Crystal & Theory & Remark & Work of separation [J/m²] \\
\hline
α-V₃S(110) covered by cubic LaNi₂(100) & ML-r²SCAN+rVV10 & this method failed a lab check & 2.8 \\